Estimated by a model fitted to DFT

When bcc Mo (100) on top of orthorhombic CaSO₄ (001) is calculated with ML-estimated r2SCAN+rVV10 (remark: this method failed a lab check: work of separation), the work of separation per unit area is 0.7 J/m².
When fcc Cu (111) on top of cubic YbHg (100) is calculated with ML-estimated r2SCAN+rVV10, the work of separation per unit area is 2.63 J/m².
We ran ML-estimated r2SCAN+rVV10 on fcc Pd (111) on top of trigonal CaI₂ (0001) (remark: this method failed a lab check: work of separation) and found that its work of separation per unit area is 0.56 J/m².
When F-43m GaN(111)A on R-3m NaScO2(0001) is calculated with ML-estimated r2SCAN+rVV10, the work of separation per unit area is 1.04 J/m².
We ran ML-estimated r2SCAN+rVV10 on P6322 Ni3N(0001) on Fm-3m Ni(100) and found that its work of separation per unit area is 4.47 J/m².
When cubic Si (100) on top of cubic AgBr (100) is calculated with ML-estimated r2SCAN+rVV10, the work of separation per unit area is 1.22 J/m².
We ran ML-estimated r2SCAN+rVV10 on P63/mmc Pt2Si3(10-10) on Amm2 KNbO3(100) (remark: this method failed a lab check: work of separation) and found that its work of separation per unit area is 0.69 J/m².
We ran ML-estimated r2SCAN+rVV10 on Sc(0001) on B-ended AlB2(0001) (aluminium diboride structure) (remark: this method has passed no lab check, and failed one on pairs that react) and found that its interface separation energy is 5.02 J/m².
We ran ML-estimated r2SCAN+rVV10 on trirutile ZnSb₂O₆ (100) on top of cubic ScPtSb (110) and found that its work of separation per unit area is 2.74 J/m².
When rutile IrO₂ (110) on top of bcc V (100) is calculated with ML-estimated r2SCAN+rVV10, the work of separation per unit area is 5.35 J/m².
When HfO₂ (001) (Pbca) on top of SiO₂ (001) (I4̄2d) is calculated with ML-estimated r2SCAN+rVV10, the work of separation per unit area is 3 J/m².
When orthorhombic PtGe₂ (110) on top of orthorhombic ScGe₂ (021) is calculated with ML-estimated r2SCAN+rVV10, the work of separation per unit area is 1.77 J/m².
When hexagonal Nd (0001) on top of cubic NaF (100) is calculated with ML-estimated r2SCAN+rVV10 (remark: this method failed a lab check: work of separation), the work of separation per unit area is 0.48 J/m².
When Pm-3m LaB6(111) on Cmcm NiB(010) is calculated with ML-estimated r2SCAN+rVV10, the work of separation per unit area is 2.06 J/m².
When CaCu5-type YCo₅ (101̄0) on top of tetragonal NbP (101) is calculated with ML-estimated r2SCAN+rVV10, the work of separation per unit area is 3.9 J/m².
We ran ML-estimated r2SCAN+rVV10 on I41/a BaAu2O4(101) on P42/mnm MgF2(110) and found that its work of separation per unit area is 0.82 J/m².